Rough figures, taken from calculations and perturbed at random.

In the case of a Σ9(221) Rh grain boundary with B segregated to interstitial site 1, O to site 2 and S to site 3, the segregation energy per point defect from approximate r2SCAN meta-GGA is -0.93 eV.
Note on W Σ27(552) GB (form 2) + F_W (loose site) + H_W (tight site): segregation energy per point defect with approximate r2SCAN (Ansatz, on a learned potential's structure, mesh ang: 12) is -0.6 eV.
The approximate r2SCAN meta-GGA prediction for the segregation energy per point defect of the O-doped Mo Σ19(116) grain boundary (interstitial site 2) is about -2.41 eV.
For the S-doped Cu Σ9(114) grain boundary (S replacing Cu at the open site), the segregation energy per point defect expected from approximate r2SCAN meta-GGA is about -0.4 eV.
Approximate r2SCAN meta-GGA predicts the segregation energy per point defect for a Σ19(116) grain boundary in Mo with S in hole 1 and S in hole 3 to be -3.06 eV.
Turning to a Ru (10-15) grain boundary with O at interstitial site 2, substitutional S at the loose site and substitutional C at the tight site, the approximate r2SCAN meta-GGA segregation energy per point defect amounts to -1.41 eV.
The segregation energy per point defect that approximate r2SCAN meta-GGA assigns to Cu Σ11(113) GB + O_i (site 1, 3× supercell) is about -0.56 eV.
Within the approximate LDA (VASP, on a learned potential's structure, mesh ang: 32) approximation, the segregation energy per point defect for a Σ3(112) GB in Mo with S segregated to both the large- and small-volume substitutional sites takes the value about -1.29 eV.
The segregation energy per point defect that approximate r2SCAN (VASP, on a learned potential's structure, coarse mesh, grain ang: 14, relaxed ang: 9) assigns to a (11-24) grain boundary in ruthenium doped interstitially with sulfur at position 2 is -2.00 eV.
We consider a Σ17(223) grain boundary in Ir with C in hole 3 and N for its roomy atom and P for its tight atom, for which the approximate r2SCAN meta-GGA segregation energy per point defect is about -0.6 eV.
Q: What is the approximate LDA (VASP, on a learned potential's structure, mesh ang: 48) segregation energy per point defect for a Cu Σ11(113) GB with a vacancy at the compressed site (2× supercell)? A: 0.1 eV.
Approximate r2SCAN (Ansatz, on a learned potential's structure, mesh ang: 32) segregation energy per point defect for a Σ3(112) grain boundary in W with F at interstitial site 1, P at interstitial site 3 and substitutional S at the compressed site, in a 3-fold supercell: -0.84 eV.
The approximate LDA (VASP, on a learned potential's structure, mesh ang: 32) segregation energy per point defect for the ruthenium (10-14) grain boundary in its second configuration with the tight site vacant is -2.3 eV.
Property: segregation energy per point defect; system: the C-doped Cu Σ9(221) grain boundary (interstitial sites 2 and 3 + open substitutional site); approximate r2SCAN (Ansatz, relaxing) value: -1.1 eV.
Based on approximate r2SCAN (VASP, on a learned potential's structure, coarse mesh), the segregation energy per point defect for the Si-doped Ir Σ27(115) grain boundary (interstitial site 1) is estimated at -0.9 eV.
